Task: estimate the ML-r²SCAN+U and HSE06 result for CrNb(PO4)2F2 (space group P-1).
Answer: largest ω_LO among the polar modes 1262 1/cm

Q: What does ML-r2SCAN give for copper tantalum nitride (space group R-3m)?
A: The largest ω_LO among the polar modes is 795 1/cm.

Task: estimate the ML-r²SCAN+rVV10 and r²SCAN result for TbKSe2 (space group P-421m).
Answer: largest ω_LO among the polar modes 214 1/cm

Q: What does ML-r2SCAN give for AgVIn2Se4 (space group I-4)?
A: The largest ω_LO among the polar modes is 302 1/cm.

Q: What does ML-r²SCAN and r²SCAN+rVV10 give for K2Ca3I8 (space group C2/m)?
A: The largest ω_LO among the polar modes is 207 1/cm.

Task: estimate the ML-r2SCAN result for Mn4As2O (space group I4/mmm).
Answer: largest ω_LO among the polar modes 482 1/cm

Q: What does ML-r2SCAN give for Li3Sc(BO3)2 (space group P21/c)?
A: The largest ω_LO among the polar modes is 1429 1/cm.

Q: What does ML-r²SCAN+U and HSE06 give for SrCoSi2O6 (space group C2/c)?
A: The largest ω_LO among the polar modes is 1115 1/cm.

Task: estimate the ML-r²SCAN and r²SCAN+rVV10 result for Ba2Zr3Te8 (space group C2/m).
Answer: largest ω_LO among the polar modes 208 1/cm

Task: estimate the ML-r2SCAN result for KLiMo2S2F10 (space group R3m).
Answer: largest ω_LO among the polar modes 729 1/cm

Q: What does ML-r2SCAN give for Sr5Au2O8 (space group I4/mmm)?
A: The largest ω_LO among the polar modes is 607 1/cm.

Task: estimate the ML-r2SCAN result for Zn2GeS4 (space group I-42m).
Answer: largest ω_LO among the polar modes 405 1/cm

Task: estimate the ML-r2SCAN result for SrZrTaInO7 (space group P63cm).
Answer: largest ω_LO among the polar modes 763 1/cm

Task: estimate the ML-r2SCAN result for La14ZnSe14S8 (space group C2).
Answer: largest ω_LO among the polar modes 296 1/cm

Q: What does ML-r²SCAN+U and HSE06 give for Sr2YMoO6 (space group C2/m)?
A: The largest ω_LO among the polar modes is 766 1/cm.

Task: estimate the ML-r2SCAN result for MgZnSn2As4 (space group I-4).
Answer: largest ω_LO among the polar modes 308 1/cm

Task: estimate the ML-r2SCAN result for La2HfN2Se2 (space group I4/mmm).
Answer: largest ω_LO among the polar modes 630 1/cm

Q: What does ML-r2SCAN give for Ba2Zn2Sb2O (space group P63/mmc)?
A: The largest ω_LO among the polar modes is 496 1/cm.

Q: What does ML-r²SCAN+rVV10 and r²SCAN give for Y3NS3 (space group P21/c)?
A: The largest ω_LO among the polar modes is 622 1/cm.

Task: estimate the ML-r²SCAN+U and HSE06 result for CdMn(CO3)2 (space group R-3).
Answer: largest ω_LO among the polar modes 1551 1/cm

Q: What does ML-r²SCAN+rVV10 and r²SCAN give for Cd4TeSe3 (space group P-43m)?
A: The largest ω_LO among the polar modes is 197 1/cm.

Q: What does ML-r²SCAN+rVV10 and r²SCAN give for Cs4Pb8Sn (space group I4mm)?
A: The largest ω_LO among the polar modes is 148 1/cm.

Task: estimate the ML-r²SCAN+rVV10 and r²SCAN result for WSeS (space group R3m).
Answer: largest ω_LO among the polar modes 410 1/cm

Q: What does ML-r2SCAN give for NaGaSi2O6 (space group C2/c)?
A: The largest ω_LO among the polar modes is 1154 1/cm.

Q: What does ML-r²SCAN+rVV10 and r²SCAN give for BaLaCuTe2S (space group Cmcm)?
A: The largest ω_LO among the polar modes is 271 1/cm.

Task: estimate the ML-r²SCAN+rVV10 and r²SCAN result for BaLaCuTe2Se (space group Cmcm).
Answer: largest ω_LO among the polar modes 192 1/cm

Task: estimate the ML-r²SCAN+rVV10 and r²SCAN result for Sn3Pb2C20O20 (space group C2/c).
Answer: largest ω_LO among the polar modes 1857 1/cm

Q: What does ML-r²SCAN+rVV10 and r²SCAN give for Ca7YInSe23 (space group P-1)?
A: The largest ω_LO among the polar modes is 272 1/cm.

Task: estimate the ML-r²SCAN+rVV10 and r²SCAN result for BaO3 (space group P-421m).
Answer: largest ω_LO among the polar modes 898 1/cm

Task: estimate the ML-r2SCAN result for ZrOTe (space group P4/nmm).
Answer: largest ω_LO among the polar modes 589 1/cm

Q: What does ML-r2SCAN give for SrLa2BeO5 (space group P21/c)?
A: The largest ω_LO among the polar modes is 871 1/cm.

Q: What does ML-r²SCAN+rVV10 and r²SCAN give for AuCrS4 (space group P2/m)?
A: The largest ω_LO among the polar modes is 427 1/cm.